ML estimates for known or invented materials.

Compound  Space group  Functional  Smallest intraband plasma frequency [eV]
Ca3Ag2Al9  Immm, orthorhombic  ML-r2SCAN  3.04
O3AgAu4  I4/mmm, tetragonal  ML-r2SCAN  1.52
Sr14HfZn7Ag7  P2/m, monoclinic  ML-r2SCAN  1.62
Y4Ru3Ag  P4/mmm, tetragonal  ML-r2SCAN  4.21
Sr3Ge7Ag2  R-3m  ML-r2SCAN  1.93
SrCrP2  P312, trigonal  ML-r2SCAN  0.70
Sm3FeVO7  P-4m2, tetragonal  ML-r²SCAN+U  0.12
MgAlGaSnAu  P3m1, trigonal  ML-r2SCAN  4.57
Ga12WGe3  Pmmm, orthorhombic  ML-r2SCAN  3.65
SrPd4CuIn2  R-3m, rhombohedral  ML-r2SCAN  3.94
ScPdCu3  Pnma, orthorhombic  ML-r2SCAN  3.29
IrAuFe2  R-3m  ML-r2SCAN  3.93